A fitted model's guesses (not calculations).

VPd3 in contact with ZnO (0001); ML-r2SCAN with HSE06 band edges (remark: this method failed a lab check); Schottky barrier height for electrons: -0.58 eV
(100) Pd4 Si3 surface in Cmcm, #63; ML-RPBE; E_surf: 0.98 J/m^2
Cd1 F6 Sn1 in R-3, #148, bismuth-on-tin substitution (Bi_Sn); ML-DD-RSH-CAM (remark: further charges may be stable); donor level (+1/0) above Ev: 5.09 eV
Ni1 O6 Si1 Y2 in C2/c, #15; ML-r2SCAN+U; hole effective mass: 5.1 m_0
Ag1 Ga4 Y5 in P4/mmm, #123; ML-r²SCAN; predicted bandgap: 0.00 eV
Co1 Ni2 Te3 in P21/m, #11; ML-r2SCAN+rVV10; E_f: -0.13 eV atom⁻¹
amorphous Si59Al41 oxide; ML-r²SCAN (remark: a learned potential made the glass); static dielectric constant: 5.13
tetragonal Si3Ge (110) [diamond structure (100)]/ε-GaSe (0001), coincidence cell 2; ML-r2SCAN+rVV10 (remark: this method failed a lab check); work of interfacial separation: 0.33 J/m^2
a-As4Sb71Te25; ML-r2SCAN+rVV10 (remark: a learned potential made the glass); Young's modulus: 27.2 GPa
C13H20Br2N4Ni in P-1, #2; ML-r²SCAN; ion-clamped dielectric constant: 2.92
AlAs1−xSbx (x = 0.125)–InxGa1−xSb (x = 0.125) heterointerface on a (001) InP substrate; ML-HSE06+SOC (remark: this method failed a lab check); VBO (first layer − the second layer): -1.18 eV
SrCaS6 in C2, at 300 K; ML-r²SCAN; lattice thermal conductivity κ_pure of isotopically pure material: 1.20 W/(m K)
monolayer MoTe2 on Pt3Sn(111); ML-r2SCAN+rVV10; unrelaxed work of adhesion: 1.14 J/m^2
aluminum tantalate (AlTaO4) in Fm-3m, #225; ML-r2SCAN+U and HSE06; εs: 14.8
(100) O3 Sr5 surface in C2/m, #12; ML-r²SCAN; DFT-r2SCAN CH3 adsorption energy: -0.19 eV
tantalum (Ta) in Im-3m, #229, dilute limit of Zr doping; ML-r²SCAN; ΔH_sol (elemental solute reference): 0.67 eV
Er1 Gd1 N1 O7 V1 in P-1, #2; ML-r2SCAN+U; E_f: -2.72 eV atom⁻¹
Mg1 O6 Pt1 Te1 in P-31c, #163; ML-r²SCAN; ion-clamped dielectric constant: 4.57
hexagonal Ti5Si3 (10-10)/SiO2 (001) [I-42d] interface; ML-r2SCAN+rVV10 with HSE06 band edges (remark: this method failed a lab check); Schottky barrier height for electrons: 2.63 eV
Sn (100)–NaTaO3 (001) interface; ML-r2SCAN+rVV10 with HSE06 band edges; Schottky barrier height for electrons: 0.07 eV
Ca3 Co7 Nb1 P27 Zr3 in P-4m2, #115; ML-r²SCAN; predicted bandgap: 0.00 eV
(11-2) Ag1 As1 Bi1 O6 surface in C2/c, #15, from the bulk band edges; ML-r²SCAN; ionization potential (IP): 6.83 eV
Zn2(PO4)(OH) in P-1; ML-r2SCANh; predicted bandgap: 4.99 eV
PdCu2Zn in I-4m2; ML-r²SCAN; predicted bandgap: 0.00 eV